orthorhombic Fr2TeHF8 (Fdd2) by ML-r2SCAN meta-GGA -> enthalpy of formation -2.3 eV atom⁻¹
InGaO3(11-20) (P63/mmc) deposited on Ga2O3(100) (C2/m) by ML-r²SCAN+rVV10 with HSE06 band edges -> valence band offset (InGaO3 relative to Ga2O3) 0.4 eV
tetragonal ordered BeSe0.2S0.8 (I-4m2), S antisite on the Be site (S_Be) by ML-r²SCAN with HSE06 band edges (remark: further charges may be stable) -> charge-state transition level (0/-) referenced to the VBM 2.3 eV
SrGe0.25Ti0.75O3/KNb0.5Ta0.5O3, coherently strained to (001)-oriented BaTiO3 by an ML model of a dielectric-dependent hybrid + spin-orbit coupling (remark: this method failed a lab check) -> conduction band offset (KTa0.5Nb0.5O3 relative to SrTi0.75Ge0.25O3) -0.5 eV